| Compound | Space group | Theory | Remark | Top optical phonon [cm-1] |
|---|---|---|---|---|
| TmFeO₃ | Pnma, no. 62 | ML-r2SCAN+U | without LO-TO splitting | 659 |
| K5NaCe2(SO4)6 | C2/m | ML-r2SCAN+U | without LO-TO splitting | 1250 |
| Mo₉O₂₅ | Pc, no. 7 | ML-r2SCAN+U | without LO-TO splitting | 989 |
| Ti₂AgHg | P4/nmm, no. 129 | ML-DFT (r2SCAN) | without LO-TO splitting | 283 |